# Predictions of a model fitted to DFT for known or invented materials

According to ML-r²SCAN, a-Ti–Mg–O–N (35.7 at.% Ti, 1.9 at.% Mg, 40.6 at.% O and 21.8 at.% N) (remark: a learned potential made the glass) has a static relative permittivity of 35.1.

According to ML-r²SCAN, a-Si–Hf–O–N (25.8 at.% Si, 12.1 at.% Hf, 34.8 at.% O and 27.3 at.% N) (remark: a learned potential made the glass) has a static relative permittivity of 10.2.